Output of a DFT surrogate for possibly hypothetical materials (not calculations)

Q: What does ML-r²SCAN give for Cu/Pt site exchange in CuPt in No. 123 (charge: 0)?
A: The antisite pair formation energy (nearby sites) is 0.46 eV.

Task: estimate the ML-r2SCAN+U result for CoMnSeO6 in No. 15.
Answer: B0 180 GPa